Estimates from a network trained on simulations for real and hypothetical materials (not first-principles results)

ML-r²SCAN+rVV10 with HSE06 band edges run on single-layer MoSSe (Se side down) on a NbS2 electrode (remark: this method failed a lab check) finished: barrier height ΦBn = 1.8 eV
ML-r²SCAN+rVV10 with HSE06 band edges run on monolayer BiOBr on PtTe2 (remark: this method failed a lab check) finished: barrier height ΦBn = -0.3 eV